Surrogate-model predictions

formula	space group	case	method	migration barrier [eV]
bulk 2H-WSe2	-	diffusion of interstitial In, charge state +3	estimated DFT (r2SCAN)	1.35
4H-SiC	-	diffusion of interstitial Ti, charge state +1	ML-hybrid DFT (HSE06)	3.08
TiO2	I41/amd	Co migration by the interstitial mechanism, anatase, charge +2	ML-DFT (r2SCAN)	0.72
zincblende AlAs	-	Al-vacancy-assisted migration of Al-site Zr, charge state -2	ML-hybrid DFT (HSE06)	2.01
zincblende ZnTe	-	diffusion of interstitial C, charge state +2	surrogate DFT (r2SCAN)	0.7
rhombohedral YOF	-	diffusion of interstitial S, charge state 0	surrogate DFT (r2SCAN)	1.38
rhombohedral LaAlO3	-	diffusion of interstitial Ge, charge state +2	ML-estimated DFT (r2SCAN)	1.63
Sc2O3	Ia-3	Cl migration by the vacancy mechanism, bixbyite, on O's site, paired with a vacancy of O, charge +1	ML-predicted DFT (r2SCAN)	2.96
rocksalt MgO	-	Mg-vacancy-assisted migration of Mg-site La, charge state -1	estimated DFT (r2SCAN)	2.87
bcc Mo	-	Mo-vacancy-assisted migration of Mo-site In	surrogate DFT (r2SCAN)	1.66
corundum Al2O3	-	Al-vacancy-assisted migration of Al-site Re, charge state -2	surrogate hybrid DFT (HSE06)	3.04
diamond-cubic Ge	-	Ge-vacancy-assisted migration of Ge-site C, charge state -1	ML-predicted DFT (r2SCAN)	2.25
zincblende BAs	-	diffusion of interstitial Ti, charge state +4	surrogate hybrid DFT (HSE06)	2.9
tetragonal SnO	-	diffusion of interstitial Mg, charge state +2	ML-estimated DFT (r2SCAN)	0.68
ZrSiO4	I41/amd	Se migration by the vacancy mechanism, zircon-type, on O's site, paired with a vacancy of O, charge 0	estimated hybrid DFT (HSE06)	4.28
hcp Ru	-	Ru-vacancy-assisted migration of Ru-site Na	surrogate DFT (r2SCAN)	2.41
ZrO2	P42/nmc	Si migration by the vacancy mechanism, tetragonal, on Zr's site, paired with a vacancy of Zr, charge -4	ML-DFT (r2SCAN)	2.72
zincblende InP	-	diffusion of interstitial C, charge state +4	surrogate hybrid DFT (HSE06)	1.78
LiTaO3	R3c	Te migration by the vacancy mechanism, rhombohedral, on O's site, paired with a vacancy of O, charge 0	surrogate hybrid DFT (HSE06)	4.12
CoSi2	Fm-3m	Ag migration by the vacancy mechanism, fluorite-type, on Si's site, paired with a vacancy of Si	ML-estimated DFT (r2SCAN)	1.78
tetragonal SrTiO3	-	diffusion of interstitial F, charge state +1	ML-predicted DFT (r2SCAN)	1.68
rocksalt ZrN	-	Zr-vacancy-assisted migration of Zr-site Lu	ML-DFT (r2SCAN)	4.41
Y3Al5O12	Ia-3d	C migration by the interstitial mechanism, garnet, charge +2	estimated DFT (r2SCAN)	1.25
zincblende GaP	-	diffusion of interstitial Mo, charge state +3	ML-predicted hybrid DFT (HSE06)	1.85